Wherever a method is named below, the value is a machine-learned estimate of what it would give, not a calculation or measurement. Some random noise has been added.

For the work of separation (relaxed separated slabs minus the joined interface, per unit area, with the impurity on its preferred side) for HfO2(001) (tetragonal zirconia type) coated with Ta(110), with oxygen at an areal density of 7.9 nm^-2 at the boundary (remark: not checked against measurements), the estimated r2SCAN value is about 1.30 J m-2.
The estimated r2SCAN data give the segregation energy for sulfur at a site normally held by Si at the interface of Si(110) with an overlayer of HfN (rock salt) (remark: an idealized interface) as -3.03 eV.
[estimated HSE06] The binding energy for neutral pair from neutral constituents (energy released on pairing) for the Na$_{\mathrm{i}}$-Pt$_{\mathrm{i}}$ complex in bixbyite indium oxide is 1.0 eV.
The interfacial work of separation (both surfaces relaxed, impurity retained by the one that binds it more strongly) obtained with estimated r2SCAN for a layer of Ru(0001) on a substrate of spinel-type MgGa2O4(001) with 2.9 carbon atoms per square nanometre sandwiched between them (remark: not checked against measurements) is about 0.5 J m-2.
The bulk-to-interface segregation energy obtained with estimated r2SCAN for a single tungsten interstitial at the interface between Zr2Si and Si(111) (remark: an idealized interface) is -2.75 eV.
The predicted interface segregation energy for the Co_i defect where HfSi meets Ge(110) (remark: an idealized interface), using estimated r2SCAN, is -2.7 eV.
Next is an interstitial carbon atom at the plane of contact between Ca (fcc) and Si(001) (remark: an idealized interface), where estimated r2SCAN puts the interface segregation energy at -3.0 eV.
Result for the Mg2La/Si(111) interface with one sulfur atom in an interstitial position (remark: an idealized interface), estimated r2SCAN level, bulk-to-interface transfer energy (dopant energy at the best interface site minus that in the semiconductor): -3.2 eV.
Estimated HSE06 | a Ru dopant on a B site paired with a Bi dopant on a N site in c-boron nitride | binding energy of the complex (positive means attraction) for neutral defects | about 1.57 eV
[estimated HSE06] The defect binding energy (pair and separate parts all uncharged, positive means bound) for the Hf_Mo substitutional defect immediately neighbouring an extra boron atom on the monolayer in MoS2 monolayer is about 2.32 eV.
We consider C on O's site next to Li on Ce's site in ceria (CeO2) (Fm-3m), for which the estimated HSE06 E_bind for neutral pair from neutral constituents (positive if bound) is 3.1 eV.
[estimated HSE06] The binding energy (positive if they attract) (between neutral defects) for the Bi–N complex (Bi(W)–N(i)) in 2H-tungsten diselenide (P63/mmc) is 0.6 eV.
In estimated HSE06, the binding energy E<sub>b</sub> (energy cost of separating the pair) for neutral pair from neutral constituents associated with Ni on Hf's site next to interstitial H in monoclinic HfO2 (P21/c) is about 5.6 eV.
Estimated HSE06 binding energy (positive if they attract) (between neutral defects) for a F substitutional on As complexed with a Te substitutional on As in zinc-blende AlAs: 0.5 eV.
